Within ML-r²SCAN, the (100) surface of LuSc4B4 (P42/n) is found to have an E_ads(F) from r2SCAN of -3.4 eV.
Ra2ErO3Cl (P4/nmm, No. 129) was studied in ML-r²SCAN, where its m_h* equals 2.0 m_0.
The (10-10) surface of LiCa3SiS4Br3 (P63, No. 173) was studied in ML-r²SCAN, where its valence band maximum below the vacuum level equals 6.0 eV.
The (110) surface of TaW2B (Pmmn, No. 59) was studied in ML-r²SCAN, where its workfunction equals 4.7 eV.
Ca2Mg15Au6 (I41/amd, No. 141) was studied in ML-r²SCAN, where its modulus of elasticity in shear equals 23 GPa.
PH4CP7 (P21, No. 4) was studied in ML-r2SCAN+rVV10, where its m_h* equals 2.2 m_0.
Ga34Zn7.5O58.5 glass was studied in ML-r2SCAN+rVV10 (remark: a learned potential made the glass), where its per-atom formation energy equals -1.9 eV atom⁻¹.
Within ML-r2SCAN+rVV10 with HSE06 band edges, Pm-3m NiAl(111) on R-3c Al2O3(01-12) (remark: this method failed a lab check) is found to have an electron barrier height of 3.5 eV.
Within ML-r²SCAN, W5As3 (I4/mcm, No. 140) (remark: without LO-TO splitting) is found to have a highest phonon wavenumber at q = 0 (without LO–TO splitting) of 294 cm⁻¹.
Within ML-r2SCAN+rVV10 with HSE06 band edges, a tin(100) coating on X2 oxyorthosilicate-structured yttrium orthosilicate (001) is found to have an electron barrier height of 3.2 eV.
Within ML-r2SCAN+U and HSE06, Ca4Al3OsGaBO14 (P1, No. 1) is found to have a high-frequency dielectric constant ε_∞ of 3.8.
amorphous Zr44Hf35B21 oxide was studied in ML-r²SCAN (remark: a learned potential made the glass), where its dielectric constant κ (static) equals 18.